1L WSi2N4 on a 1T-TaSe2 electrode | ML-r2SCAN+rVV10 with HSE06 band edges (remark: this method failed a lab check) | n-type Schottky barrier height 2.01 eV
monolayer Bi2Se3 on TiS2 | ML-r2SCAN+rVV10 | unrelaxed work of adhesion 0.25 J/m^2
ZrGe2Ru3O14 [No. 186] | ML-r²SCAN | plasma energy ħω_p 0.66 eV
RuNiFeNa2S7 [No. 2] | ML-r2SCAN+rVV10 (remark: without LO-TO splitting) | highest phonon wavenumber at q = 0 (without LO–TO splitting) 443 cm-1
V2Sr2O5 [No. 40] | ML-r2SCAN+U | bulk modulus B_0 130 GPa
InCd2Sb5 [No. 8], (010)-oriented surface | ML-r2SCAN+rVV10 | surface energy 0.53 J/m^2
stack with a mixed oxide of holmium (50%) and scandium (50%) between amorphous SiO2 and amorphous HfO2 | ML-r²SCAN (remark: a learned potential made the glass; this method failed a lab check; the HfO2 is largely crystalline) | change in threshold voltage -0.247 V
NiCd2Mg2Ca2O7 [No. 166], (11-20)-oriented surface, from the bulk band edges | ML-HSE06 | ionization potential (IP) 5.32 eV
Ir3Ni2Y [No. 191] | ML-r²SCAN | ΔE_f -0.42 eV/atom
PtNd2Na2O6 [No. 5] | ML-r²SCAN | ΔE_f -2.37 eV/atom
TaS2Cl2 bilayer | ML-r2SCAN+rVV10 (remark: this method failed a lab check) | work of separation W_sep 0.228 J/m^2
GaF3 [R-3c] | ML-r²SCAN | optical dielectric constant 2.21
Rh4Pt7Sn4Th9 [No. 160] | ML-r²SCAN | bulk modulus B_0 124 GPa
Y0.7La0.3O1.09N0.27/4H-SiC | ML-r2SCAN with hybrid band edges (remark: a learned potential made the glass; this method failed a lab check) | conduction-edge offset (Y0.7La0.3O1.09N0.27 relative to 4H-SiC) -0.20 eV
RuVAs [No. 216], silicon replacing arsenic | ML-r2SCAN with HSE06 band edges (remark: further charges may be stable) | (0/1+) charge transition level above the VBM 0.24 eV
PtSn2BaO5 [No. 127], (211)-oriented surface, from the bulk band edges | ML-r²SCAN | ionization potential (IP) 4.51 eV
glassy La2O3–SiO2–TiO2 (32.5 mol% La2O3, 53 mol% SiO2, 14.6 mol% TiO2) | an ML model of a learned potential | mass density ρ_m 4.66 g/cm3
cubic CaS(100) on orthorhombic V2B3(010) | ML-r2SCAN+rVV10 (remark: this method failed a lab check) | W_sep 1.63 J/m^2
amorphous Hf48Y45Nb7 oxide | ML-r2SCAN with HSE06's shift (remark: a learned potential made the glass; this method failed a lab check) | estimated optical band gap E_g from the Tauc plot 4.70 eV
CaTa4O11 [P6322], interstitial H | an ML model of the study of a defect (r2SCAN, against HSE06's band edges) (remark: further charges may be stable) | defect formation enthalpy at mid-gap E_F under the growth conditions most favourable to the defect 0.21 eV
Ir(111) coating on Ta2Si(101) (CuAl2 structure) | ML-r2SCAN+rVV10 (remark: this method failed a lab check) | W_sep 5.41 J/m^2
rhombohedral LaAlO3(11-20) on hexagonal MoTe2(0001) | ML-r2SCAN+rVV10 (remark: this method failed a lab check) | W_sep 0.39 J/m^2
GaIrGe [No. 166] | ML-r²SCAN | estimated electronic band gap 0.00 eV
ZnYb [No. 221], (110)-oriented surface | ML-PBEsol | surface energy 1.01 J/m^2
MgY2AsC7 [No. 63], (170)-oriented surface | ML-r²SCAN | vacuum work function 3.19 eV
Cu host with As solute at T = 500 K | ML-r²SCAN | ΔG_seg at grain boundaries -0.62 eV
interface between largely disordered MoTl and ZrO2 | ML-r²SCAN (remark: a learned potential made the glass; this method failed a lab check) | metal gate effective work function 3.96 eV
AlTm3O6 [No. 14] | ML-r²SCAN | average electron effective mass 1.03 mₑ
Cs2RbAlSb2 [Ibam] | ML-r2SCAN+rVV10 | m_h 1.11 mₑ
cubic ZnSe(100) on cubic TaC(100) | ML-r2SCAN+rVV10 (remark: this method failed a lab check) | W_sep 1.01 J/m^2
leucite-type AlTlSi2O6, neutral oxygen monovacancy, O-rich | ML-r²SCAN | ΔE_f 5.85 eV
Ge/In0.3125Ga0.6875P, strained to Si0.25Ge0.75 (001) | ML-HSE06 with spin–orbit coupling (remark: this method failed a lab check) | conduction band step from Ge to In0.3125Ga0.6875P 0.21 eV